Surrogate-model predictions

| Formula | Space group | Case | Functional | Remark | Result |
|---|---|---|---|---|---|
| bixbyite yttrium sesquioxide | - | interstitial Co diffusion, charge state 0 | surrogate r²SCAN | - | migration barrier 0.75 eV |
| beta-trisilicon tetranitride | P6$_3$/m | Ag substituting for Si paired with a N vacancy (AgSi–VN) | ML-estimated HSE06 | shallow levels aren't counted | E$_c$ − ε(3−/4−) 0.72 eV |
| rhombohedral perovskite lanthanum aluminium oxide | - | Sr substituting for La paired with Y substituting for Al (SrLa–YAl) | ML-estimated HSE06 | - | binding energy (positive means attraction) for (Sr$_{\mathrm{La}}$-Y$_{\mathrm{Al}}$)[0] from Sr$_{\mathrm{La}}$[1−] + Y$_{\mathrm{Al}}$[1+] 0.26 eV |
| GaP | F-43m | Lu migration by the interstitial mechanism, zinc-blende, charge +1 | estimated HSE06 | - | migration barrier 1.58 eV |
| HfZrO4 | Pc | Sc on Hf's site next to a vacancy of Hf, an ordered alloy | ML-HSE06 | - | binding energy (positive means attraction) for Fermi level at the host's own trapped hole's level 0.58 eV |
| aluminium nitride | - | Fe substituting for Al paired with P substituting for N (FeAl–PN) | ML-predicted HSE06 | - | binding energy (positive means attraction) for (Fe$_{\mathrm{Al}}$-P$_{\mathrm{N}}$)[3+] from Fe$_{\mathrm{Al}}$[1+] + P$_{\mathrm{N}}$[2+] 1.03 eV |
| TaN | P-6m2 | Sn migration by the vacancy mechanism, WC-type, on N's site, paired with a vacancy of N | ML-predicted r²SCAN | - | migration barrier 5.44 eV |
| wurtzite ZnO | P63mc | Cu on Zn's site next to interstitial Fe | estimated HSE06 | - | binding energy (positive means attraction) for (Cu$_{\mathrm{Zn}}$-Fe$_{\mathrm{i}}$)[1+] from Cu$_{\mathrm{Zn}}$[0] + Fe$_{\mathrm{i}}$[1+] 0.78 eV |
| fluorite-type calcium difluoride | - | interstitial Zr diffusion, charge state +4 | estimated r²SCAN | - | migration barrier 2.99 eV |
| h-boron nitride | P6$_3$/mmc | As substituting for N paired with Mo substituting for B (AsN–MoB) | ML-predicted HSE06 | - | binding energy (positive means attraction) for (As$_{\mathrm{N}}$-Mo$_{\mathrm{B}}$)[3+] from As$_{\mathrm{N}}$[1+] + Mo$_{\mathrm{B}}$[2+] 0.87 eV |
| 2H-moly disulfide | - | C substituting for S paired with K in an interstitial position (C$_{\mathrm{S}}$–K$_{\mathrm{i}}$) | ML-HSE06 | - | binding energy (positive means attraction) for neutral pair from neutral constituents 1.54 eV |
| rutile tin(IV) oxide | - | interstitial I diffusion, charge state -1 | ML-HSE06 | - | migration barrier 0.61 eV |